Machine-learning estimates, not calculations

| crystal | method | remark | result |
|---|---|---|---|
| orthorhombic MoO3 (100)/orthorhombic GeSe (001) interface | ML-estimated r²SCAN+rVV10 | - | work of interfacial separation 0.3 J/m2 |
| P4/mmm TaRu(110) on Pm-3m PrHg(110) | ML-estimated r²SCAN+rVV10 | - | work of interfacial separation 2.8 J/m2 |
| P4/mmm TiAl(110) on Ama2 Sr2SnS4(010) | ML-estimated r²SCAN+rVV10 | this method failed a lab check: work of separation | work of interfacial separation 1.6 J/m2 |
| P-3m1 PtSe2(0001) on R-3m BaTiF6(01-12) | ML-estimated r²SCAN+rVV10 | this method failed a lab check: work of separation | work of interfacial separation 0.2 J/m2 |
| rhombohedral NiS (11-20)/orthorhombic La3TaO7 (001) interface | ML-estimated r²SCAN+rVV10 | this method failed a lab check: work of separation | work of interfacial separation 1 J/m2 |
| rhombohedral TlBiTe2 (0001)/rosiaite-type PbSb2O6 (11-20) interface | ML-estimated r²SCAN+rVV10 | - | work of interfacial separation 0.4 J/m2 |
| C15 YRh2 (110)/cubic Cs2PtCl6 (100) interface | ML-estimated r²SCAN+rVV10 | this method failed a lab check: work of separation | work of interfacial separation 0.6 J/m2 |
| Pt(001) on RuB2(210) (ruthenium diboride structure) | ML-estimated r²SCAN+rVV10 | this method has passed no lab check, and failed one on pairs that react | work of separation (WoS) 4.4 J/m2 |
| P63mc CdS(0001)B on P63/mmc SrCuAs(0001) | ML-estimated r²SCAN+rVV10 | - | work of interfacial separation 1.7 J/m2 |
| Pnma Ni2Ge(001) on I4/mcm Ta5Ge3(110) | ML-estimated r²SCAN+rVV10 | - | work of interfacial separation 4.5 J/m2 |
| R-3c GaF3(0001) on Pnma SrCaGe(001) | ML-estimated r²SCAN+rVV10 | - | work of interfacial separation 2.7 J/m2 |
| monoclinic Pt3Si (11-1)/rhombohedral Al2O3 (0001) interface | ML-estimated r²SCAN+rVV10 | this method failed a lab check: work of separation | work of interfacial separation 1.5 J/m2 |
| B2 HoRh (110)/cubic TiRu (100) interface | ML-estimated r²SCAN+rVV10 | - | work of interfacial separation 3.7 J/m2 |
| tetragonal Ca4As2O (001)/anti-Ruddlesden–Popper Ca4Bi2O (001) interface | ML-estimated r²SCAN+rVV10 | - | work of interfacial separation 1.2 J/m2 |
| orthorhombic NbB (111)/trigonal SrMg2Sb2 (10-11) interface | ML-estimated r²SCAN+rVV10 | this method failed a lab check: work of separation | work of interfacial separation 1.7 J/m2 |
| cubic NiMnSb (111)/cubic FeNi3 (100) interface | ML-estimated r²SCAN+rVV10 | - | work of interfacial separation 4.1 J/m2 |
| hexagonal Re (0001)/tetragonal Pt3Ge (211) interface | ML-estimated r²SCAN+rVV10 | - | work of interfacial separation 4.3 J/m2 |
| cubic V3Si (110)/cubic V3Sb (110) interface | ML-estimated r²SCAN+rVV10 | - | work of interfacial separation 6.6 J/m2 |
| D022 NbGa3 (101)/cubic Ag2O (110) interface | ML-estimated r²SCAN+rVV10 | this method failed a lab check: work of separation | work of interfacial separation 2.8 J/m2 |
| Heusler Co2FeSi (110)/perovskite YScO3 (100) interface | ML-estimated r²SCAN+rVV10 | this method failed a lab check: work of separation | work of interfacial separation 2 J/m2 |
| Fd-3m LaNi2(110) on Fm-3m SrCl2(110) | ML-estimated r²SCAN+rVV10 | this method failed a lab check: work of separation | work of interfacial separation 0.9 J/m2 |
| L21 Co2FeAl (111)/cubic Ir (111) interface | ML-estimated r²SCAN+rVV10 | - | work of interfacial separation 4.9 J/m2 |
| bcc W (111)/trigonal CaI2 (0001) interface | ML-estimated r²SCAN+rVV10 | this method failed a lab check: work of separation | work of interfacial separation 0.5 J/m2 |
| wurtz-stannite Cu2CdSiSe4 (010)/trigonal ZrSe2 (0001) interface | ML-estimated r²SCAN+rVV10 | - | work of interfacial separation 0.3 J/m2 |